# Surrogate-model predictions for known or invented materials

formula; space group; functional; second-order elastic constant C44 [GPa]
tetragonal Sc₂BaRh₃; P4/mmm; ML-DFT-r2SCAN; 30.5
Sc3N2Os; Pmm2; ML-DFT-r2SCAN; 100.0
trigonal Ca₄YSc₂Ga₂Ru₃; P3̄m1; ML-DFT-r2SCAN; 17.2
WRe2I9; P21/m; ML-r2SCAN+rVV10; 8.2
trigonal La₆Hf₂TiO₁₂; P3m1; ML-r2SCAN+rVV10; 51.3
tetragonal AlGeBi; I4₁md; ML-r2SCAN+rVV10; 25.4
CaBaPd6; P4/mmm; ML-DFT-r2SCAN; 37.8
rhombohedral Sc₈Mn₃Se₄S; R3̄m; ML-DFT-r2SCAN; 52.8
triclinic C₁₃H₁₄AgClF₂O₄S₂; P1̄; ML-r2SCAN+rVV10; 5.7
trigonal AgVCuF₆; P3; ML-r2SCAN+U+rVV10 and HSE06; 12.0
monoclinic KSrCrF₆; C2/m; ML-r2SCAN+U; 20.0
orthorhombic ThCr₄CoSi₉Pd₃; Amm2; ML-DFT-r2SCAN; 90.5
tetragonal La₂Sc₂Si₂C; I4/mmm; ML-DFT-r2SCAN; 37.1
NbPd2Ag; P4/mmm; ML-DFT-r2SCAN; 78.5
monoclinic Ca₃Ir₂C; C2/c; ML-DFT-r2SCAN; 21.3
Ti5TaPd2; P-4m2; ML-DFT-r2SCAN; 52.7
tetragonal Ti₄CoGe; P4/mcc; ML-DFT-r2SCAN; 51.2
rhombohedral CeAl₂TlS₈; R3m; ML-r2SCAN+rVV10; 14.7
hexagonal Hf₃AgAl₃Sn₂; P6̄2m; ML-DFT-r2SCAN; 66.1
orthorhombic YMgInSn; Pmmm; ML-DFT-r2SCAN; 34.0
Sc3Zn; I4/mmm; ML-DFT-r2SCAN; 55.4
monoclinic TaPdRuO₆; C2/c; ML-r2SCAN+U; 87.6
orthorhombic I₂CuAlSe₄; Pmm2; ML-DFT-r2SCAN; 9.3
tetragonal Sr₃Y₇Zr₂Pd₂Pt₂; I4mm; ML-r2SCAN+rVV10; 18.9